Estimates, from a fitted model

For each compound: ML-estimated band gap [eV]; ML-estimated highest optical phonon frequency [cm⁻¹]; ML-estimated characteristic Debye temperature [K]; ML-estimated bulk modulus [gigapascals]; ML-estimated heat of formation [eV/atom]
Cs2SnF4Br2: 3.95 510 141 14.0 -2.46
I0.59S0.41: 2.03 430 111 9.8 0.02
Fe1.31Co0.69TeO6: 2.10 790 554 194 -1.40
Cd2TeO: 1.06 430 164 60 -0.84
AgAlSnS4: 2.32 450 245 37.2 -0.75
Ba2Bi2Te2S3: 0.87 260 190 37.7 -1.17
Ir0.8Cl0.2SbS: 1.32 380 308 119 -0.60
LaBi0.1B0.9S3 (space group Pna21, no. 33): 2.46 840 279 54 -1.51
CrSiSe3: 1.13 560 262 42.2 -0.63
TaTl0.4La0.6Cu2S4: 1.88 410 235 47.7 -1.03
CsPbBr2.12Cl0.88: 2.45 140 127 16.7 -1.49
Gd2CdB4O10 (space group P21/c, no. 14): 5.40 1300 490 148 -2.96
Cs2NiPdO4: 1.59 730 199 36.2 -1.21
GaAs0.78P0.22: 1.70 350 358 77 -0.44
Y2CoMnSe6: 0.75 240 234 59 -1.31
ClMoNa3O6Sn: 3.76 900 317 45.4 -2.04
Mn0.99Mg0.01SO4: 5.90 1200 460 62 -1.85
Ba3Tb4Zn2Ga4O17: 4.37 730 413 128 -2.96
Y2CrSiO8: 2.79 990 511 149 -3.09
InAlS2Se: 2.72 500 239 33.8 -1.00
KAlS2: 4.48 500 262 26.9 -1.56
K3H6C2AsO8 (space group P-1, no. 2): 4.41 2800 290 21.4 -1.35
K0.01Rb0.99MnF3: 7.38 390 385 67 -3.04
Al0.64In0.1196Fe0.0104Ga0.23N (space group P63mc, no. 186): 3.66 800 713 188 -1.21